Estimates, from a fitted model

# ML-estimated average volume per atom [Å^3]; ML-estimated hardness [gigapascals]; ML-estimated thermal conductivity [W/(m K)]
As2H8Pb5S2O7 15.0 1.5 0.85
S5H6Cl2HgI2B2 (P-1, no. 2) 20 0.9 0.80
Nd5Mo3Cu16 16.3 3.9 16.2
MnGa12H8Se2N4Cl2 15.7 3.0 1.99
SbN2Br6O8 22 0.67 1.22
H2C6I2ClF 17.8 1.8 1.74
BaHf0.85Ti0.15Si3O9 14.0 9 2.65
Ti5B6 10.1 27 63